Wherever a method is named below, the value is a machine-learned estimate of what it would give, not a calculation or measurement. Some random noise has been added.

What does surrogate HSE06 give for the defect-defect binding energy of the H interstitial directly beside one Si atom in place of a host Se atom in ZnSe (remark: all defects neutral)? 3.2 eV.
The surrogate HSE06 result for the pair binding energy of the 1NN complex of the O interstitial with an interstitial Au atom in Ge (Fd-3m) (remark: all defects neutral) is 0.7 eV.
Evaluating the pair binding energy (energy of the isolated neutral defects minus that of the neutral pair) for the H_O substitutional defect with Na at a site normally held by Y as its nearest neighbour in bixbyite Y2O3 with surrogate HSE06 gives 2.1 eV.
Our surrogate HSE06 estimate of the binding energy (cost of moving the two defects far apart, all species neutral) for the nearest-neighbour pair of Se at a site normally held by As and substitutional Sn on the B site in zinc-blende BAs is about 0.6 eV.
For a system consisting of the nearest-neighbour pair of Pt at an interstitial site and the Ru interstitial in ZnO, the surrogate HSE06 neutral-pair binding energy (positive when the pair is more stable than its separate neutral parts) is 2.0 eV.
Using surrogate HSE06, we find that the pair binding strength (energy by which the neutral pair lies below its separate neutral constituents) for the nearest-neighbour pair of the O monovacancy and substitutional C on the Sn site in litharge-type SnO is 0.70 eV.
As for the 1NN complex of interstitial Ru with Ta substituting for Ti in TiO2 (P42/mnm) (remark: all defects neutral), the binding energy with surrogate HSE06 comes out at -0.1 eV.
Within the surrogate HSE06 approximation, the neutral-pair binding energy for the Te-on-Se substitution paired with Nb occupying one W site at nearest-neighbour distance in monolayer WSe2 takes the value 0.8 eV.
For a pair of adjacent defects in Si (Fd-3m) comprising a substitutional Ag atom and interstitial Cu, the pair binding energy (energy of the isolated neutral defects minus that of the neutral pair) expected from surrogate HSE06 is 1.19 eV.
System: a single Si atom replacing O and the W_i defect on neighbouring sites in Al2O3 (R-3c); functional: surrogate HSE06; defect-pair binding energy (all species neutral, positive for attraction): 5.34 eV.
Surrogate r2SCAN interface segregation energy for one Ni atom in an interstitial position at the interface between TiCu (relaxed from COD 1524654) and Ge(001) (remark: an idealized interface): about -2.75 eV.
If surrogate r2SCAN is used for Au(001) on caesium chloride-type RuSi(110) with 8.4 atoms/nm² of S between them (remark: not checked against measurements), the resulting relaxed separation energy per unit area is 0.5 J/m2.
